Surrogate-model predictions

Compound & Space group & Case & Theory & Result \\
\hline
HfZrO4 & Pc & Na at a Zr site next to substitutional Sc on the Hf sublattice, an ordered alloy & ML-HSE06 & binding energy (positive if they attract) (Na_Zr(0) + Sc_Hf(-1) → Na_Zr–Sc_Hf(-1)) 0.58 eV \\
β-Si3N4 & - & 1NN complex of As at a site normally held by Si with one C atom in place of a host Si atom & ML-HSE06 & binding energy (positive if they attract) (As_Si(+1) + C_Si(0) → As_Si–C_Si(+1)) 0.34 eV \\
crystalline InGaZnO4, with Ga and Zn ordered in rows & - & phosphorus atom occupying a zinc site beside gallium on the indium site & estimated HSE06 & binding energy in the neutral charge state 0.08 eV \\
CuAu-I ordered InGaAs2 & P-4m2 & complex of Ge in place of one In atom and a Nb_Ga substitution, an ordered alloy & surrogate HSE06 & association energy for Ge_In(+1) + Nb_Ga(+2) → Ge_In–Nb_Ga(+3) -0.51 eV \\
3C-SiC & - & interstitial O paired with an extra K atom between lattice sites at nearest-neighbour distance & ML-estimated HSE06 & binding energy of the neutral pair 0.58 eV \\
cubic GaP & - & vacant P site and Be substituting for Ga on neighbouring sites & ML-predicted HSE06 & binding energy (positive if they attract) (Be_Ga(-1) + v_P(0) → Be_Ga–v_P(-1)) 0.47 eV \\
wurtzite ZnO & P63mc & magnesium in place of one zinc atom paired with a C_i interstitial & ML-predicted HSE06 & fixed-charge binding energy for Mg_Zn(0) + C_i(+1) → Mg_Zn–C_i(+1) 0.08 eV \\
2H-MoS2 & P63/mmc & complex of Zr occupying one Mo site and one Se atom in place of a host S atom at nearest-neighbour separation & surrogate HSE06 & equilibrium binding energy at the valence band's top -0.06 eV \\
sinoite (Si2N2O) & - & Cl-on-O substitution and As occupying one O site on neighbouring sites & ML-estimated HSE06 & complex binding energy, As_O(-1) + Cl_O(-1) → As_O–Cl_O(-2) -0.1 eV \\
bixbyite In2O3 & Ia-3 & Zr at a site normally held by In and an extra K atom between lattice sites side by side & estimated HSE06 & stabilization energy of the pair in Zr_In(+1) + K_i(+1) → Zr_In–K_i(+2) -0.3 eV \\
CaF2 & Fm-3m & single F interstitial and a single Ta atom replacing Ca side by side & ML-HSE06 & binding energy (positive if they attract) (Ta_Ca(+1) + F_i(-1) → Ta_Ca–F_i(0)) 0.72 eV \\
quartz-type GeO2 & - & Hf on Ge's site next to Sr on Ge's site & ML-estimated HSE06 & energy released by the reaction Hf_Ge(0) + Sr_Ge(-2) → Hf_Ge–Sr_Ge(-2) 0.18 eV \\
zircon, ZrSiO4 & - & complex of lanthanum on the zirconium site and an extra, interstitial manganese atom & surrogate HSE06 & reaction energy gain for La_Zr(-1) + Mn_i(+4) → La_Zr–Mn_i(+3) 1.85 eV \\
romarchite (SnO) & - & Zr replacing a Sn atom beside Ti substituting for Sn & ML-HSE06 & reaction energy gain for Ti_Sn(0) + Zr_Sn(0) → Ti_Sn–Zr_Sn(0) 0 eV \\
fluorite CeO2 & - & Mn on Ce's site next to interstitial Cu & ML-predicted HSE06 & neutral complex dissociation energy 2.82 eV \\
2H-AlN & - & nearest-neighbor pair of W on the Al site and substitutional B on the Al sublattice & ML-estimated HSE06 & binding energy for E_F pinned at the conduction band's bottom 0.55 eV \\